Calculated results with some random noise added

Task: estimate the approximate HSE06 result for N in place of one O atom in HfZrO4 (Pc) (an ordered alloy).
Answer: thermodynamic charge transition level (+2/+1) from the valence band 2.15 eV

Q: What does approximate HSE06 give for C in place of one Al atom paired with interstitial H in α-Al2O3 (R-3c) (remark: C_Al–H_i(+2) may not be converged)?
A: The reaction energy gain for C_Al(+1) + H_i(+1) → C_Al–H_i(+2) is 1.32 eV.

Q: What does approximate HSE06 give for Be on C's site next to N on C's site in diamond?
A: The complex binding energy, Be_C(0) + N_C(+1) → Be_C–N_C(+1) is 2.28 eV.

Q: What does approximate HSE06 give for a complex of one F atom in place of a host C atom and an interstitial F atom at nearest-neighbour separation in 4H-SiC (remark: at or just beyond a band edge in HSE06)?
A: The transition level for 0/-1 relative to the VBM is 3.53 eV.

Task: estimate the approximate HSE06 result for a H_i interstitial next to an O interstitial in InGaZnO4 (P2/m) (an ordered alloy).
Answer: energy released by the reaction H_i(+1) + O_i(0) → H_i–O_i(+1) 0.22 eV

Q: What does approximate HSE06 give for a nearest-neighbor pair of Zn at an In site and substitutional Mg on the In sublattice in cubic InP (F-43m)?
A: The neutral complex dissociation energy is 0.19 eV.

Q: What does approximate HSE06 give for a nearest-neighbor pair of Sr replacing a Hf atom and a Lu atom occupying a Hf site in monoclinic HfO2?
A: The binding energy for E_F pinned at the conduction band's bottom is -0.61 eV.

Q: What does approximate HSE06 give for Cd on Ga's site next to S on N's site in wurtzite GaN (P63mc)?
A: The transition level above valence band (+1/0) is 0.33 eV.

Task: estimate the approximate HSE06 result for Sn occupying one Si site paired with B substituting for Si at nearest-neighbour distance in α-quartz SiO2 (remark: the host may rearrange around B_Si–Sn_Si(-3); B_Si–Sn_Si(-3) may not be converged).
Answer: binding energy (positive if they attract) (Fermi level at the conduction band's bottom) 0.53 eV